Machine-learning estimates, not calculations

## LaNi2(110)/ZrS(001)
ML-estimated r2SCAN+rVV10 results
work of separation: 1.57 J/m²

## Imm2 Cu2SnTe3(121) on F-43m ZnTe(110)
ML-estimated r2SCAN+rVV10 results
remark: this method failed a lab check: work of separation
work of separation: 0.43 J/m²

## Cr5B3(112)/body-centered cubic W(100)
ML-estimated r2SCAN+rVV10 results
work of separation: 5.73 J/m²

## Pm-3m TmTl(110) on F-43m GaP(110)
ML-estimated r2SCAN+rVV10 results
remark: this method failed a lab check: work of separation
work of separation: 1.9 J/m²

## YCo5(10-10)/K3Bi(10-11)
ML-estimated r2SCAN+rVV10 results
remark: this method failed a lab check: work of separation
work of separation: 1.27 J/m²

## MgTe(10-10)/PbO(100)
ML-estimated r2SCAN+rVV10 results
work of separation: 0.26 J/m²

## LaZn(111)/Ti(10-10)
ML-estimated r2SCAN+rVV10 results
work of separation: 2.91 J/m²

## Ca(001)/Sc2Si2O7(110) stack
ML-estimated r2SCAN+rVV10 results
remark: this method failed a lab check: a work of adhesion's change between two substrates
work of separation: 0.97 J/m²

## BaNbO3(111)/InGaO3(0001)
ML-estimated r2SCAN+rVV10 results
remark: this method failed a lab check: work of separation
work of separation: 3.14 J/m²

## Pd2Ge(10-10)/GeS(100)
ML-estimated r2SCAN+rVV10 results
remark: this method failed a lab check: work of separation
work of separation: 1.12 J/m²

## VH2(110)/rhombohedral LaAlO3(10-14)
ML-estimated r2SCAN+rVV10 results
remark: this method failed a lab check: work of separation
work of separation: 1.64 J/m²

## P63/mmc Ta4AlC3(0001) on Im-3m Nb(111)
ML-estimated r2SCAN+rVV10 results
work of separation: 4.12 J/m²

## Pd2Ge(10-10)/PbSe(100)
ML-estimated r2SCAN+rVV10 results
remark: this method failed a lab check: work of separation
work of separation: 1.19 J/m²

## FeAl3Si2(110)/TiSi2(010) [Fddd]
ML-estimated r2SCAN+rVV10 results
work of separation: 2.66 J/m²

## Mo2N(100)/Zr2InN(0001)
ML-estimated r2SCAN+rVV10 results
work of separation: 4.66 J/m²

## Tl(0001)/NiSi(111) stack
ML-estimated r2SCAN+rVV10 results
remark: this method has passed no lab check, and failed one on pairs that react
work of separation: 1.47 J/m²

## K3OI(110)/K2O(110)
ML-estimated r2SCAN+rVV10 results
work of separation: 0.4 J/m²

## P-62m Pd2Si(0001) on P63/mmc V2AlC(0001)
ML-estimated r2SCAN+rVV10 results
work of separation: 4.05 J/m²

## SrTl(110)/NbRh3(110)
ML-estimated r2SCAN+rVV10 results
work of separation: 3.06 J/m²

## Fe(110)/TiPtGe(110)
ML-estimated r2SCAN+rVV10 results
remark: this method failed a lab check: work of separation
work of separation: 4.17 J/m²

## TiTe2(0001)/Ni3Si(111)
ML-estimated r2SCAN+rVV10 results
work of separation: 1.24 J/m²

## Fm-3m Cu(100) on Pbcn MgNb2O6(110)
ML-estimated r2SCAN+rVV10 results
remark: this method failed a lab check: work of separation
work of separation: 1.09 J/m²

## Si3Ge(112) [diamond structure (110)]/tetragonal BaTiO3(110)
ML-estimated r2SCAN+rVV10 results
work of separation: 1.81 J/m²

## Pd5B2(100)/Ge2ON2(100)
ML-estimated r2SCAN+rVV10 results
remark: this method failed a lab check: work of separation
work of separation: 3.03 J/m²

## P42/mnm CoGa3(001) on Fm-3m Ca(100)
ML-estimated r2SCAN+rVV10 results
work of separation: 2.11 J/m²

## Cmcm YGe3(010) on Pnnm Pd2B(010)
ML-estimated r2SCAN+rVV10 results
work of separation: 2.92 J/m²

## Bi12GeO20(100)/BaS(100)
ML-estimated r2SCAN+rVV10 results
work of separation: 0.82 J/m²

## P-62m TaN(10-11) on Pm-3m ScRh3(110)
ML-estimated r2SCAN+rVV10 results
work of separation: 3.68 J/m²

## Pm-3n V3Ge(110) on P-6m2 MoP(10-10)
ML-estimated r2SCAN+rVV10 results
work of separation: 4.61 J/m²

## InP(111)A/RbSmS2(0001)
ML-estimated r2SCAN+rVV10 results
work of separation: 0.27 J/m²

## Al(100)/BaSe(100)
ML-estimated r2SCAN+rVV10 results
remark: this method failed a lab check: work of separation
work of separation: 0.51 J/m²

## Gd2O3(110)/Ca2Si(011)
ML-estimated r2SCAN+rVV10 results
work of separation: 1.45 J/m²